Surrogate-model predictions

the calcium(111)/magnesium fluoride (100) interface was studied in estimated r²SCAN+rVV10 (remark: this method failed a lab check: a work of adhesion's change between two substrates), where its work of separation equals 0.5 J/m². the tin(100)/lanthanum indate (001) interface was studied in estimated r²SCAN+rVV10 (remark: this method failed a lab check: a work of adhesion's change between two substrates), where its work of separation equals 0.9 J/m². Fm-3m Co2MnGe(100) on R-3m Sr2NBr(0001) was studied in estimated r²SCAN+rVV10 (remark: this method failed a lab check: work of separation), where its work of separation equals 0.7 J/m². Within estimated r²SCAN+rVV10, a film of P4/mmm PdHg(111) on Fm3̄m lanthanum monosulfide (100) is found to have a work of separation of 2 J/m². Within estimated r²SCAN+rVV10, a film of Pnma titanium monoboride (101) on I4/mmm Mn₃Ga(001) is found to have a work of separation of 4.3 J/m². a film of Im3̄m sodium(110) on F4̄3m silicon carbide (110) was studied in estimated r²SCAN+rVV10 (remark: this method failed a lab check: work of separation), where its work of separation equals 1.1 J/m². Cu3Au(111) on BN(110) (zinc blende structure) was studied in estimated r²SCAN+rVV10 (remark: this method failed its lab check), where its work of separation equals 1.1 J/m². Within estimated r²SCAN+rVV10, a film of P3̄1m ditantalum nitride (101̄0) on I4/mmm molybdenum disilicide (001) is found to have a work of separation of 4 J/m². a film of P6₃/m Ti₃Se₄(101̄0) on P2₁3 PtAl(110) was studied in estimated r²SCAN+rVV10, where its work of separation equals 1.9 J/m². Within estimated r²SCAN+rVV10, Pm-3m NbRh3(111) on R-3c RhF3(01-12) (remark: this method failed a lab check: work of separation) is found to have a work of separation of 2.1 J/m². the yttrium(0001)/Mg-terminated potassium magnesium fluoride (001) interface was studied in estimated r²SCAN+rVV10 (remark: this method failed a lab check: a work of adhesion's change between two substrates), where its work of separation equals 0.6 J/m². a film of R3̄ zinc metatitanate (0001) on F4̄3m indium arsenide (111)A was studied in estimated r²SCAN+rVV10, where its work of separation equals 0.9 J/m². Within estimated r²SCAN+rVV10, a film of Fm3̄m niobium nitride (100) on P3̄m1 hafnium diselenide (0001) (remark: this method failed a lab check: work of separation) is found to have a work of separation of 1.2 J/m². Within estimated r²SCAN+rVV10, the strontium(001)/titanium monosilicide (110) interface (remark: this method has passed no lab check, and failed one on pairs that react) is found to have a work of separation of 1.5 J/m². Fm-3m Cs2PbCl6(111) on P63/mmc GaSe(0001) was studied in estimated r²SCAN+rVV10, where its work of separation equals 0.2 J/m². Within estimated r²SCAN+rVV10, a film of P6₃/mmc magnesium(0001) on Pm3̄m SrTl(100) is found to have a work of separation of 1.4 J/m².